| compound | space group | case | functional | remark | result |
|---|---|---|---|---|---|
| cubic Bi6Fe4O15 | Ia-3 | at 300 K | ML-r2SCAN+U | - | lattice thermal conductivity κ_pure of isotopically pure material 1.47 W/(m K) |
| (001)-oriented triclinic NaAl6In7Te8Cl24 surface | P1 | - | ML-r2SCAN+rVV10 | - | γ_surf 0.14 J m-2 |
| Co52B18P30 glass (at.%) | - | - | ML-r2SCAN meta-GGA | a learned potential made the glass | mass density 6.68 g/cm^3 |
| (001)-oriented tetragonal Rh2Ge surface | I4/mmm | - | ML-DFT (PBEsol) | - | workfunction 4.84 eV |
| Ia-3 Mg3P2(110) on Pnnm In4Se3(010), fit 2 | - | - | ML-r2SCAN+rVV10 with HSE06 band edges | - | VBO (Mg3P2 − In4Se3) -0.91 eV |
| amorphous Mo44Ta44P12 oxide | - | - | ML-r2SCAN meta-GGA | a learned potential made the glass | static relative permittivity ε_r 14.8 |
| rhombohedral BiAlO3 | R3c | Ti replacing Al | an ML model of the study of a defect (r2SCAN, against HSE06's band edges, with one trapped carrier's self-interaction removed) | further charges may be stable | E_form (mid-gap Fermi level, growth conditions favoring the defect) 0.03 eV |
| 1L-h-BN/TiSe2 interface | - | - | ML-r2SCAN+rVV10 with HSE06 band edges | this method failed a lab check | n-SBH 3.99 eV |